{"formula": "tetragonal Y₂Pd₄ZnNi₃", "sg": "No. 115", "xc": "ML-r2SCAN meta-GGA", "stiffness coefficient c44 [GPa]": 44.8}
{"formula": "tetragonal Ni₁₄SnSb", "sg": "No. 123", "xc": "ML-r2SCAN meta-GGA", "stiffness coefficient c44 [GPa]": 108.5}
{"formula": "trigonal Y₂PdAl₆", "sg": "No. 164", "xc": "ML-r2SCAN meta-GGA", "stiffness coefficient c44 [GPa]": 50.5}
{"formula": "hexagonal Mo₂ReC₃", "sg": "No. 189", "xc": "ML-r2SCAN meta-GGA", "stiffness coefficient c44 [GPa]": 241.2}
{"formula": "cubic Mg₂NbGa", "sg": "No. 225", "xc": "ML-r2SCAN meta-GGA", "stiffness coefficient c44 [GPa]": 73.0}
{"formula": "cubic SrYMg₄", "sg": "No. 216", "xc": "ML-r2SCAN meta-GGA", "stiffness coefficient c44 [GPa]": 25.7}
{"formula": "HfRh2Ir2", "sg": "Immm", "xc": "ML-r2SCAN meta-GGA", "stiffness coefficient c44 [GPa]": 155.3}
{"formula": "tetragonal CaMgGaGe₂", "sg": "No. 119", "xc": "ML-r2SCAN meta-GGA", "stiffness coefficient c44 [GPa]": 15.5}
{"formula": "monoclinic Ru₂Nb₄Al₃C₃", "sg": "No. 15", "xc": "ML-r2SCAN meta-GGA", "stiffness coefficient c44 [GPa]": 129.1}
{"formula": "trigonal Al₁₂V₃Cd₈SbS₃₂", "sg": "No. 147", "xc": "ML-r2SCAN meta-GGA", "stiffness coefficient c44 [GPa]": 24.6}
{"formula": "Ra7Na2V8Si2O28", "sg": "P1", "xc": "ML-r2SCAN+U", "stiffness coefficient c44 [GPa]": 44.0}
{"formula": "TcRuZn2", "sg": "I4/mmm", "xc": "ML-r2SCAN meta-GGA", "stiffness coefficient c44 [GPa]": 111.0}